Rough figures, taken from calculations and perturbed at random

Task: estimate the approximate HSE06 result for a complex of Ga at an In site and a F interstitial in bixbyite In2O3 (remark: Ga_In–F_i(+2) can rearrange into a lower defect; Ga_In–F_i can rearrange into a lower defect; F_i(+1) can rearrange into a lower defect; F_i can rearrange into a lower defect).
Answer: binding energy of the +2 complex 0.6 eV

Task: estimate the approximate HSE06 result for Ge on Si's site next to Te on Si's site in diamond cubic Si (space group Fd-3m).
Answer: equilibrium binding energy at the valence band's top 0.24 eV

Q: What does approximate HSE06 give for the Li interstitial and the Ba_Hf substitutional defect on neighbouring sites in monoclinic HfO2 (remark: the host may rearrange around Ba_Hf–Li_i(+1); the host may rearrange around Ba_Hf(+1); a lower state of Ba_Hf(+1) may be missing)?
A: The binding energy at E_F = the host's own trapped hole's level is -0.57 eV.

Q: What does approximate HSE06 give for O replacing a C atom paired with a P atom occupying a C site in diamond?
A: The binding energy associated with O_C(-1) + P_C(+1) → O_C–P_C(0) is 3 eV.